Calculated results with some random noise added

| crystal | space group | system | functional | remark | result |
|---|---|---|---|---|---|
| 4H-SiC | - | V_{C}–O_{C} pair | approximate HSE06 hybrid DFT | - | ε(0/-1) − Ev 3.92 eV |
| tetragonal GaInAs2 | #115 | K interstitial migration, ordered zinc-blende, q = +1 | approximate r2SCAN meta-GGA | - | migration barrier for 3D percolation 1.48 eV |
| ZnSe | F-43m | Ga migration by the interstitial mechanism, zinc-blende, charge +1 | approximate r2SCAN meta-GGA | - | migration barrier for 3D percolation 0.18 eV |
| m-HfO2 | - | S_{O}–N_{O} pair | approximate HSE06 hybrid DFT | a level of N_O–S_O may be missing | binding energy (N_{O}′ + S_{O}•• -> (N_{O}-S_{O})•, isolated defects minus complex) 2.01 eV |
| diamond cubic Si | - | Pt_{Si}–Ga_{Si} pair | approximate HSE06 hybrid DFT | - | binding energy (Ga_{Si}′ + Pt_{Si}• -> (Ga_{Si}-Pt_{Si})×, isolated defects minus complex) 0.56 eV |
| cubic BAs | - | Si_{As}–Be_{B} pair | approximate HSE06 hybrid DFT | - | binding energy (Be_{B}′ + Si_{As}′ + 2 h⁺ -> (Be_{B}-Si_{As})×, isolated defects minus complex) -0.59 eV |
| monoclinic ZrO2 | #14 | Ti_{Zr}–Ga_{Zr} pair | approximate HSE06 hybrid DFT | - | binding energy (Ga_{Zr}′ + Ti_{Zr}′ -> (Ga_{Zr}-Ti_{Zr})′′, isolated defects minus complex) -0.22 eV |
| monoclinic ZrHfO4 | #7 | F_{O}–Al_{Zr} pair, an ordered alloy | approximate HSE06 hybrid DFT | - | binding energy (Al_{Zr}′ + F_{O}′ -> (Al_{Zr}-F_{O})′′, isolated defects minus complex) 0.02 eV |
| wurtzite AlN | - | V_{N}–Si_{Al} pair | approximate HSE06 hybrid DFT | Si_Al–v_N(+4) may not be converged | binding energy (Si_{Al}• + V_{N}••• -> (Si_{Al}-V_{N})••••, isolated defects minus complex) -1.53 eV |
| zinc-blende BN | - | V_{N}–C_{B} pair | approximate HSE06 hybrid DFT | C_B–v_N can rearrange into a lower defect; v_N can rearrange into a lower defect | binding energy (C_{B}• + V_{N}× -> (C_{B}-V_{N})•, isolated defects minus complex) 2.36 eV |
| alpha-quartz SiO2 | P3221 | C on Si's site next to a vacancy of O | approximate HSE06 hybrid DFT | - | ε(-1/-2) − Ev 7.52 eV |
| MgO | Fm-3m | Ga on Mg's site next to Ga on Mg's site | approximate HSE06 hybrid DFT | - | binding energy (neutral defects, isolated defects minus complex) 1 eV |
| α-GaN | - | Li_{Ga}–As_{N} pair | approximate HSE06 hybrid DFT | As_N–Li_Ga(+2) can rearrange into a lower defect; As_N–Li_Ga(+2) has rearranged away from the named sites; As_N–Li_Ga can rearrange into a lower defect | binding energy (As_{N}• + Li_{Ga}• -> (As_{N}-Li_{Ga})••, isolated defects minus complex) 4.12 eV |
| rhombohedral AlLaO3 | #167 | V_{O}–N_{O} pair | approximate HSE06 hybrid DFT | - | binding energy (Fermi energy at mid-gap, isolated defects minus complex) 0.5 eV |
| tetragonal HfSiO4 | #141 | V_{Hf}–Ti_{Hf} pair | approximate HSE06 hybrid DFT | the host may rearrange around Ti_Hf–v_Hf(+2); the host may rearrange around Ti_Hf–v_Hf(+1) | ε(+2/+1) − Ev 1.14 eV |
| tetragonal TiSrO3 | - | Mg_{Ti}–F_{O} pair | approximate HSE06 hybrid DFT | sensitive to the host's soft mode; the perfect host can distort, which the reference lacks; the host may rearrange around Mg_Ti(0) | binding energy (neutral defects, isolated defects minus complex) 2.78 eV |
| WSe2 | P63/mmc | N migration by the interstitial mechanism, bulk 2H, charge 0, unpaired electrons: 1 | approximate r2SCAN meta-GGA | - | E_mig within the (0 0 1) plane 2.01 eV |
| A-type La2O3 | - | Si_{La}–F_{O} pair | approximate HSE06 hybrid DFT | a level of F_O(0) may be missing | binding energy (neutral defects, isolated defects minus complex) 1.37 eV |
| bixbyite In2O3 | Ia-3 | N on O's site next to Ti on In's site | approximate HSE06 hybrid DFT | N_O–Ti_In(+5) may not be converged; N_O(+5) may not be converged | binding energy (Fermi level at the host's own trapped hole's level, isolated defects minus complex) -1.01 eV |
| hexagonal ZnO | #186 | vacancy-assisted diffusion of substitutional Al on Zn sites, wurtzite, q = -1 | approximate r2SCAN meta-GGA | - | E_mig within the (0 0 1) plane 1.68 eV |
| ZB GaAs | - | Te_{As}–S_{As} pair | approximate HSE06 hybrid DFT | the host may rearrange around S_As–Te_As(0) | binding energy (neutral defects, isolated defects minus complex) 0.42 eV |
| cubic Y2O3 | #206 | Hf_{Y}–Hf_{Y} pair | approximate HSE06 hybrid DFT | - | binding energy (Hf_{Y}× + Hf_{Y}× -> (Hf_{Y}-Hf_{Y})×, isolated defects minus complex) 0.21 eV |
| zinc-blende ZnS | - | Na_{Zn}–Cl_{S} pair | approximate HSE06 hybrid DFT | - | binding energy (neutral defects, isolated defects minus complex) 4.07 eV |
| C-type Sc2O3 | - | Mg_{Sc}–Mg_{Sc} pair | approximate HSE06 hybrid DFT | the host may rearrange around Mg_Sc–Mg_Sc(+1) | ε(+1/0) − Ev 0.51 eV |